# Predictions of a model fitted to DFT for possibly hypothetical materials

Compound  Space group  Theory  Incompressibility [GPa]
Ti₅SiS₂  I4/mcm  ML-r2SCAN meta-GGA  158